formula  space group  theory  estimated band gap [eV]
Ca4Ga2C  I41/amd  ML-DFT-HSE06  0.00
SrAl2SiO6  Pnma  ML-DD-RSH-CAM  8.75
hexagonal CaPd₂Sb₂  P6/mmm  ML-DFT-HSE06  0.00
monoclinic SrMg₂Si₂O₇  C2/c  ML-DFT-HSE06  6.24
rhombohedral Sc₃La₅O₁₂  R-3  ML-DFT-HSE06  5.36
C19H12BrN3O2  P-1  ML-DFT-HSE06  3.03
Cd2I3H  Cm  ML-DFT-HSE06  3.32
monoclinic LiKAu₂Ti₂O₆  C2/m  ML-G0W0 with spin-orbit coupling  2.38
triclinic tin(II) diphosphate  P-1  ML-DFT-HSE06  4.33
ZnGa2SnAs4  I-4  ML-HSE06+D3  1.01
trigonal Y₁₈MnMo₅O₃₆  P-3  ML-DFT-HSE06  1.63
monoclinic CsTlGa₂S₄  P2₁  ML-DFT-HSE06  3.45
orthorhombic Cu₂SiS₃  Imm2  ML-DFT-HSE06  1.16
monoclinic NaTlHfCl₆  Pm  ML-DFT-HSE06  4.78
orthorhombic lutetium nickelate  Imma  ML-DFT-HSE06  0.03
rhombohedral ZnBrCl  R-3m  ML-GW (G0W0 from r2SCAN)  5.89